According to ML-r2SCAN, Ho(BrO3)3 [P2_1/c] (remark: 4f levels left out) has a predicted bandgap energy of 4.6 eV.
According to ML-r2SCAN+rVV10 with HSE06 band edges, tetragonal zirconia (001)/hexagonal aluminum nitride (11-20) has a valence band discontinuity ΔE_v (positive if higher in ZrO2) of -1.3 eV.
According to ML-r2SCAN, NiGa on ZnO(0001) has an energy per unit interface area of 1.1 J/m^2.
At the ML-HSE06 with spin–orbit coupling level, the junction between GaAsSb (Sb content 50%) and Al0.75Ga0.25As0.375P0.625 grown on Zn0.5Mg0.5Se(001) (remark: this method failed a lab check) shows a conduction band discontinuity ΔE_c (positive if higher in Al0.75Ga0.25As0.375P0.625) of -0.2 eV.
At the ML-HSE06 with spin–orbit coupling level, the junction between SiGe (Ge content 65.625%) and SiGe (Ge content 81.25%) grown on Si0.75Ge0.25(001) (remark: this method failed a lab check) shows a conduction band discontinuity ΔE_c (positive if higher in Si0.1875Ge0.8125) of 0.1 eV.
According to ML-r2SCAN+rVV10, PdZrTe4 [Aea2] has a bulk modulus B of 36 GPa.
At the ML-r2SCAN+rVV10 with HSE06 band edges level, Pm-3m TbZn(100) on P-3m1 ZrSe2(0001) (remark: this method failed a lab check; 4f levels left out) shows an electron barrier height of 0.1 eV.
At the ML-r2SCAN+rVV10 level, amorphous Si52Al48 oxynitride with 85% N (remark: a learned potential made the glass) shows a formation energy of -1.5 eV atom⁻¹.
At the ML-r2SCAN level, ordered Hf0.5Ti0.5NiAgPt [Amm2] shows a modulus of elasticity in shear of 61 GPa.
According to ML-r2SCAN, quasi-harmonic to first order, MgNi3In2 [C2/m] has a mean linear thermal expansion coefficient at 300 K from r2SCAN of 15 ppm/°C.
According to ML-DD-RSH-CAM, the point defect As_Se in LiAgZrSe3 [P2_1/m] (remark: further charges may be stable) has a (+/0) thermodynamic transition level above the valence band edge of 0.1 eV.
At the ML-r2SCAN+rVV10 level, the Au2Ga3 (0001) surface [P6_3/mmc] shows a WF of 4.3 eV.
At the ML-r2SCAN+rVV10 level, orthorhombic SrCaSn (100) with a tetragonal Ba2ZnN2 (001) overlayer, fit 3 (remark: this method failed a lab check) shows a separation work of 1.1 J/m^2.
According to ML-TASK, BeGaAgHgS4 [I41/a] has a predicted bandgap energy of 2.3 eV.
According to ML-r2SCAN with hybrid band edges, a film of a-Nb0.9Si0.1O2.45 on silicon (remark: a learned potential made the glass; this method failed a lab check) has a conduction-edge offset (barrier for electrons) of 0.2 eV.
At the ML-r2SCAN level, the crystalline Au3V–a-SiO2 interface (remark: a learned potential made the glass) shows a W_sep (unrelaxed) of 0.4 J/m^2.